Rough figures, taken from calculations and perturbed at random

Calculations on a complex of a hafnium vacancy and a substitutional silicon impurity at the hafnium site in ferroelectric orthorhombic HfO2 with approximate HSE06 (remark: the host may rearrange around Si_Hf–v_Hf(-2); Si_Hf–v_Hf(-4) may not be converged) yield a (2-/4-) charge transition level above the VBM of 1.77 eV.